A fitted model's guesses for real and hypothetical materials (not first-principles results)

Task: estimate the ML-hybrid DFT (HSE06) result for cubic Cr1 F24 In4 V3 (No. 225).
Answer: electronic permittivity 2.3

Task: estimate the ML-DFT (r2SCAN) result for tetragonal Cd1 Ge2 Mg3 (No. 83).
Answer: estimated band gap 0.0 eV